Surrogate-model predictions for known or invented materials (not simulated directly)

- F-43m InSb(110) on I-42d ZnGeP2(101): ML-r2SCAN+rVV10 with HSE06 band edges valence offset (film less substrate) 0.5 eV
- monoclinic Ga4GeO8 (20-1) on a rhombohedral La2GeI2 (0001) substrate: ML-r2SCAN+rVV10 with HSE06 band edges valence offset (film less substrate) -4.3 eV
- tetragonal ScPO4 (100) on a cubic GaP (100) substrate: ML-r2SCAN+rVV10 with HSE06 band edges valence offset (film less substrate) -4.1 eV
- Pnma Sb2S3(100) on P-3c1 Mg4Nb2O9(0001): ML-r2SCAN+rVV10 with HSE06 band edges valence offset (film less substrate) 0.8 eV
- tetragonal Ba2HfS4 (001) on a hexagonal CdSe (11-20) substrate: ML-r2SCAN+rVV10 with HSE06 band edges valence offset (film less substrate) -0.3 eV
- orthorhombic Sn2S3 (001) on a cubic InAs (110) substrate: ML-r2SCAN+rVV10 with HSE06 band edges valence offset (film less substrate) -0.3 eV
- cubic PtP2 (100) on a cubic CsPbCl3 (100) substrate: ML-r2SCAN+rVV10 with HSE06 band edges valence offset (film less substrate) -0.4 eV
- perovskite KMgH3 (110) on an orthorhombic Ca2SnO4 (010) substrate: ML-r2SCAN+rVV10 with HSE06 band edges valence offset (film less substrate) 1.3 eV
- hexagonal MoSe2 (0001) on a tetragonal SnO2 (100) substrate, coincidence cell 2: ML-r2SCAN+rVV10 with HSE06 band edges valence offset (film less substrate) 3.1 eV
- P-6m2 GaSe(0001) on Pna21 MgGeN2(100): ML-r2SCAN+rVV10 with HSE06 band edges valence offset (film less substrate) 0.9 eV
- cubic InP (110) on a tetragonal K2HgO2 (001) substrate: ML-r2SCAN+rVV10 with HSE06 band edges valence offset (film less substrate) -0.7 eV
- rhombohedral Ga3PO7 (11-20) on a tetragonal CsN3 (110) substrate: ML-r2SCAN+rVV10 with HSE06 band edges valence offset (film less substrate) -1.4 eV